Surrogate-model predictions

estimated r2SCAN+rVV10 gives a MoSi2(001)/Pt(100) junction a work of separation W_sep of 5.29 J m⁻².

estimated r2SCAN+rVV10 gives a Ni2In3(0001)/AlSb(111)A junction (remark: this method failed a lab check: work of separation) a work of separation W_sep of 1.44 J m⁻².

estimated r2SCAN+rVV10 gives P4/nmm LaCuOSe(102) on Pm-3m BaZrO3(110) a work of separation W_sep of 1.28 J m⁻².

estimated r2SCAN+rVV10 gives P21/m ZrTe3(10-1) on I-42d CdGeAs2(100) (remark: this method failed a lab check: work of separation) a work of separation W_sep of 0.49 J m⁻².